These calculated values have been blurred a little, so none is exact.

If you need the segregation energy with respect to a bulk site for the Sb-on-Si defect in atomic layer 4 (site 1, next to 4 Si atoms) of the Si/amorphous Ti0.33Si0.67 junction, sample 3, approximate HSE06 + spin-orbit coupling gives about -0.4 eV.
With approximate HSE06 hybrid DFT, the partition energy in In0.5Al0.5P relative to In0.5Ga0.5P for Cd in place of Al, Ga or In at the interface of In0.5Al0.5P on In0.5Ga0.5P(001) (1.55×10¹⁴ per cm²) is 0.19 eV.
For the interface segregation energy with respect to a bulk-like site in Al0.5Ga0.5As of C_As at the Al0.5Ga0.5As/GaAs(001) interface (1.56×10¹⁴ per cm²), approximate r2SCAN meta-GGA yields about -0.09 eV.
The short answer is that the approximate r2SCAN+rVV10 with HSE06 band edges CBO (TmOI − Na2O) for the P4/nmm TmOI (001)/Fm-3m Na2O (111) heterojunction (remark: 4f levels left out) is about -1.9 eV.
The grain-boundary segregation free energy ΔG_seg for Au-doped Cu at 450 K, according to approximate r2SCAN meta-GGA, is about -0.19 eV.
Approximate r2SCAN meta-GGA E_b for Al_{Zn}⁺ + v_{O}⁰ ⇌ (Al_{Zn}–v_{O})⁺ (positive = bound) for Al on Zn's site next to a vacancy of O in wurtzite ZnO (P63mc): -1.00 eV.
For P_Si at the a-Ti0.62(Si,Ge)0.38/Si0.5Ge0.5 interface (sample 3, plane 3, site 1, coordinated by 4 Si), the ΔΦ_Bn expected from approximate r2SCAN (VASP, relaxed) is -0.4 eV.
With the approximate r2SCAN (VASP, relaxed) functional, the segregation energy with respect to a bulk site for wide sample 4 of the Si/amorphous Ti0.50Si0.50 junction with Si replaced by Se at site 5 of the film (coordination shell of 6 Ti and 2 Si) works out to -2.0 eV.
If approximate r2SCAN+rVV10 with HSE06 band edges is used for WTe2 on Mo0.25W0.75Se2, the resulting CBO (WTe2 − Mo0.25W0.75Se2) is -0.32 eV.
System: N on Si's site next to interstitial O in diamond cubic Si (Fd-3m); functional: approximate HSE06 hybrid DFT; (+/0) CTL below the CBM: about 0.72 eV.
Entry for As substituting for Si in atomic layer 2 (site 3, coordinated by 1 Ti, 3 Ge and 1 Si) in sample 4 of an amorphous Ti0.33(Si,Ge)0.67 contact on Si0.5Ge0.5: approximate HSE06 + spin-orbit coupling ΔΦ_Bn = -0.27 eV.
[approximate r2SCAN meta-GGA] The E_b for Ca_{Hf}⁰ + F_{O}⁺ ⇌ (Ca_{Hf}–F_{O})⁺ (positive = bound) for a complex of substitutional F on the O site and substitutional Ca on the Hf site in monoclinic HfO2 (P21/c) (remark: the host may rearrange around Ca_Hf–F_O(+1); the host may rearrange around Ca_Hf(0)) is about 0.6 eV.
